Machine-learning estimates, not calculations

ML-estimated HSE06 run on 3C-SiC, complex of hydrogen at an interstitial site and a beryllium substitutional on silicon (remark: shallow levels aren't counted) finished: transition level above valence band (0/-1) = 0.45 eV
estimated HSE06 run on diamond cubic Si (Fd-3m), interstitial Fe next to interstitial H (remark: shallow levels aren't counted) finished: transition level above valence band (+1/0) = 0.05 eV
surrogate HSE06 run on θ-Al₂O₃, complex of a titanium substitutional on aluminum and a phosphorus substitutional on oxygen (remark: shallow levels aren't counted) finished: transition level below conduction band (+1/0) = 4.41 eV
ML-predicted HSE06 run on ordered Hf₀.₅Zr₀.₅O₂ (Pc), complex of a manganese substitutional on hafnium and a lanthanum substitutional on hafnium, an ordered alloy finished: binding energy (positive if they attract) (Fermi level at the conduction band's bottom) = -0.26 eV
surrogate HSE06 run on WSe2 (P63/mmc), Mo migration by the interstitial mechanism, bulk 2H, charge +3 finished: migration barrier = 1.5 eV
estimated r²SCAN run on zinc blende BAs, antimony interstitial migration, q = 0 finished: migration barrier = 1.66 eV
ML-HSE06 run on InGaZnO₄ (P2/m), complex of a strontium substitutional on zinc and a nitrogen substitutional on oxygen, an ordered alloy finished: binding energy (positive if they attract) (Fermi level at the conduction band's bottom) = -0.2 eV
estimated HSE06 run on HfO2 (Pca21), Se on O's site next to Te on O's site finished: binding energy (positive if they attract) (Fermi level at the host's own trapped hole's level) = -3.57 eV
surrogate r²SCAN run on zinc blende BN, chromium interstitial migration, q = +2 finished: migration barrier = 2.44 eV
estimated HSE06 run on zinc blende InP, complex of lithium at an interstitial site and an aluminum substitutional on indium finished: binding energy (positive if they attract) (between neutral defects) = -0.06 eV
estimated HSE06 run on wurtzite GaN (P63mc), Nb on Ga's site next to a vacancy of N (remark: shallow levels aren't counted) finished: transition level below conduction band (+2/+1) = 1.57 eV
ML-HSE06 run on rhombohedral LaAlO₃, complex of chlorine at an interstitial site and an yttrium substitutional on lanthanum finished: binding energy (positive if they attract) (Y_La(0) + Cl_i(0) → Y_La–Cl_i(0)) = 0.29 eV
surrogate r²SCAN run on TiO2 (I41/amd), F migration by the vacancy mechanism, anatase, on O's site, paired with a vacancy of O, charge +3 finished: migration barrier = 1.27 eV
ML-predicted HSE06 run on CuAu-I ordered In₀.₅Ga₀.₅As (P-4m2), complex of a tungsten substitutional on indium and an oxygen substitutional on arsenic, an ordered alloy finished: binding energy (positive if they attract) (O_As(+1) + W_In(+1) + 2 e⁻ → O_As–W_In(0)) = 0.47 eV
estimated HSE06 run on 2H-AlN, complex of a tantalum substitutional on aluminum and a selenium substitutional on nitrogen (remark: shallow levels aren't counted) finished: transition level above valence band (+2/+1) = 3.39 eV
surrogate HSE06 run on monoclinic ZrO2 (P21/c), vacancy of O next to interstitial F (remark: shallow levels aren't counted) finished: transition level above valence band (+1/0) = 4.18 eV